## Na2CdZn3Ga2S8 (space group P1)
ML-r2SCAN results
IR intensity summed over all modes: 4154 km/mol

## In₂SiTe (space group I4̄2d)
ML-r2SCAN+rVV10 and r2SCAN results
IR intensity summed over all modes: 703 km/mol

## CsAlTe2 (space group C2/c)
ML-r2SCAN results
IR intensity summed over all modes: 737 km/mol

## BaSrHgAs2 (space group Cmc21)
ML-r2SCAN+rVV10 and r2SCAN results
IR intensity summed over all modes: 1201 km/mol

## Ca₃Ho₄O₉ (space group R32)
ML-r2SCAN results
IR intensity summed over all modes: 12961 km/mol

## Ca₂SbN₃ (space group C2)
ML-r2SCAN results
IR intensity summed over all modes: 6232 km/mol

## ErCrO3 (space group Pnma)
ML-PBEsol+U results
IR intensity summed over all modes: 4383 km/mol

## AgCdAlTe₃ (space group Cm)
ML-r2SCAN+rVV10 and PBEsol+U results
IR intensity summed over all modes: 1073 km/mol

## Ca₃Ge₂O₇ (space group Cmc2₁)
ML-r2SCAN results
IR intensity summed over all modes: 10388 km/mol

## Mg₂InAlSeS₃ (space group P1)
ML-r2SCAN results
IR intensity summed over all modes: 3228 km/mol

## RbSn₂O₂ (space group P4̄n2)
ML-r2SCAN and HSE06 results
IR intensity summed over all modes: 3253 km/mol

## LaGaOSe₂ (space group Pca2₁)
ML-r2SCAN results
IR intensity summed over all modes: 2772 km/mol

## LaAlOSe₂ (space group C2)
ML-r2SCAN results
IR intensity summed over all modes: 3219 km/mol

## Ta3Ti3Al4BiSe16Cl (space group Cm)
ML-r2SCAN+U and PBEsol+U results
IR intensity summed over all modes: 4998 km/mol

## RbSF5 (space group Pnma)
ML-r2SCAN and HSE06 results
IR intensity summed over all modes: 1747 km/mol

## Zr₂Pt₂AlSb (space group I4̄2d)
ML-r2SCAN results
IR intensity summed over all modes: 1176 km/mol

## SnSb₄Te₇ (space group P3̄m1)
ML-r2SCAN+rVV10 and r2SCAN results
IR intensity summed over all modes: 10431 km/mol

## NbVPb2O2F7 (space group Cc)
ML-r2SCAN+U and HSE06 results
IR intensity summed over all modes: 7800 km/mol

## PtCOI₂ (space group C2/c)
ML-r2SCAN+rVV10 and r2SCAN results
IR intensity summed over all modes: 1347 km/mol

## Sr₂BiSbO₆ (space group P2₁/c)
ML-r2SCAN+U and HSE06 results
IR intensity summed over all modes: 9612 km/mol

## Cu₃P₁₁ (space group Cm)
ML-r2SCAN results
IR intensity summed over all modes: 332 km/mol

## MnSe₃ (space group P1)
ML-r2SCAN+rVV10 and r2SCAN results
IR intensity summed over all modes: 381 km/mol

## Rb2U2TlCuSe6 (space group Cmcm)
ML-r2SCAN+rVV10 and HSE06 results
IR intensity summed over all modes: 1874 km/mol

## LaNaOS2 (space group R-3)
ML-r2SCAN+U and PBEsol+U results
IR intensity summed over all modes: 2258 km/mol

## CoAsP (space group P21/c)
ML-r2SCAN results
IR intensity summed over all modes: 2040 km/mol

## Cs₄Rb₂In₃Sb₄ (space group P2₁/c)
ML-r2SCAN+rVV10 and r2SCAN results
IR intensity summed over all modes: 1025 km/mol

## BaLaScZrO6 (space group P21)
ML-r2SCAN results
IR intensity summed over all modes: 12174 km/mol

## Na₃NbOS₃ (space group Cmc2₁)
ML-r2SCAN results
IR intensity summed over all modes: 2611 km/mol

## BaLaGaTiO₆ (space group F4̄3m)
ML-r2SCAN results
IR intensity summed over all modes: 13164 km/mol

## BaCa2Sb2 (space group P-3m1)
ML-r2SCAN+rVV10 and r2SCAN results
IR intensity summed over all modes: 973 km/mol

## Bi₃AlSe₆ (space group Cmc2₁)
ML-r2SCAN+rVV10 and r2SCAN results
IR intensity summed over all modes: 5007 km/mol

## Cd₁₆SiSn₃As₄P₃₂ (space group I4̄)
ML-r2SCAN results
IR intensity summed over all modes: 5578 km/mol